Compound; Space group; Case; Theory; Remark; Result
film of KF(100) on CaSe(100); -; -; ML-r2SCAN+rVV10 with HSE06 band edges; -; valence offset (film less substrate) -5.13 eV
Pt3Sn(111)/ZnF2(100) (rutile structure); -; -; ML-r2SCAN+rVV10; this method failed a lab check; work of separation 0.49 J/m²
Pm-3m ScF3(100) on P63/mmc MoSe2(0001); -; -; ML-r2SCAN+rVV10; this method failed a lab check; work of separation 0.17 J/m²
melt-quenched amorphous Ge0.89Sn0.08Zn0.03O1.97; -; -; ML-r2SCAN+rVV10; a learned potential made the glass; density 3.87 g/cm³
crystalline TaVN2 on amorphous ZrO2; -; -; ML-r2SCAN; "a learned potential made the glass; this method failed a lab check"; effective work function 3.65 eV
TiRhSb; F-43m; -; ML-r2SCAN; -; mean linear thermal expansion at 300 K 7.4 ppm/K
melt-quenched amorphous Nb0.52Ti0.25Pb0.23O2.03; -; -; ML-r2SCAN+rVV10; a learned potential made the glass; Young's modulus 63 GPa
ZnSn4As3Pd6Rh; Pnnm, #58; (001) facet; ML-r2SCAN; -; surface energy 0.94 J/m²